Machine-learning estimates, not calculations

2H-MoS2 (space group P63/mmc), N on S's site next to interstitial Na; ML-HSE06; binding energy (positive if they attract) (between neutral defects): 1.88 eV
zinc-blende GaP, Hf on the Ga site beside a Be atom occupying a Ga site; ML-predicted HSE06; fixed-charge binding energy (q = 0): 0.4 eV